About these data: all values are estimated by a machine-learned model of the named method and are neither calculated nor measured. Some random noise has been added.

The ML-estimated HSE06 functional places the E_bind (neutral defects, positive = bound) for an iron–iron defect pair (Feᵢ–Fe_{Ge}) in zinc-blende Si₀.₅Ge₀.₅ (F-43m, an ordered alloy) at 1.9 eV.
For a defect pair of C at the Ge position and Pd at the Ge position in zinc-blende Si₀.₅Ge₀.₅ (ordered alloy structure), ML-estimated HSE06 gives the pair binding energy for neutral pair from neutral constituents (energy released on pairing) as about 0.31 eV.
For the Al-Sc pair (Al_Ge–Sc_Si) in zinc-blende SiGe (ordered alloy), ML-estimated HSE06 gives the binding energy (positive if they attract) (between neutral defects) as 0.4 eV.
With exchange and correlation described by ML-estimated HSE06, the Eb for neutral pair from neutral constituents (energy cost of separating the pair) for a substitutional barium dopant next to a substitutional vanadium dopant in diamond-cubic germanium is about 2.45 eV.
Our ML-estimated HSE06 estimate of the binding energy (positive if they attract) (between neutral defects) for As on Si's site next to Li on Si's site in zinc-blende SiGe (F-43m, an ordered alloy) is 1.5 eV.
For the copper interstitial bound to the Be3V complex in diamond cubic silicon, the ML-estimated HSE06 sequential binding energy (energy with which the preformed neutral cluster holds one further neutral interstitial) is 2.3 eV.
The predicted association energy (isolated defects minus complex) for neutral defects for the Al–La complex (AlGe–LaSi) in zincblende SiGe (ordered alloy phase), using ML-estimated HSE06, is 1.2 eV.
The ML-estimated HSE06 value of the incremental binding energy (separate cluster and interstitial minus the combined complex, all neutral) for a single platinum interstitial added to the vacancy-centred Se2V cluster in diamond-cubic Ge is 2.51 eV.
At the ML-estimated HSE06 level, the binding energy (positive if they attract) (between neutral defects) for a complex of a gold interstitial defect and substitutional calcium in Si is about 2.54 eV.
[ML-estimated HSE06] The total binding energy (fully separated minus clustered, neutral charge states throughout) for the SeB3V cluster in Si-I is 4.75 eV.
Question: For Re_Si-Pd_i in diamond cubic Si, what is the binding energy of the complex (isolated defects minus complex) for neutral defects in ML-estimated HSE06? Answer: 2.2 eV.
ML-estimated HSE06 | Sn on Si's site next to interstitial Au in zinc-blende SiGe (F-43m, an ordered alloy) | binding energy (positive if they attract) (between neutral defects) | 0.30 eV
The ML-estimated HSE06 pair binding energy (neutral pair from neutral constituents, positive = bound) for the P-Co pair (P_{Ge}–Co_{i}) in zinc-blende Si0.5Ge0.5 (compositionally ordered alloy) is about 0.7 eV.
Density functional theory with ML-estimated HSE06 puts the capture energy (drop in energy on adding one neutral interstitial to the neutral cluster) for a complex of one vacancy and one Al on adjoining lattice sites in diamond cubic Si (Fd-3m) with silver at an interstitial site attached at 3.7 eV.
The table lists the ML-estimated HSE06 binding energy (energy cost of separating the pair) for neutral pair from neutral constituents for the (Pd_Ge–Te_Ge) defect complex in Ge as 1.9 eV.
The predicted cumulative binding energy for a vacant site bordered by two In and two Mg in substitutional positions in elemental silicon-I (remark: all defects neutral), using ML-estimated HSE06, is 6.6 eV.
Turning to the Cd(Si)–Ru(Si) complex in silicon-I, the ML-estimated HSE06 binding energy (neutral pair from neutral constituents, positive = bound) amounts to 0.5 eV.
The ML-estimated HSE06 number for the complex binding energy (energy released on pairing) for neutral defects of the (Sc_i + V_Ge) complex in zinc-blende SiGe (ordered alloy) is 2.6 eV.
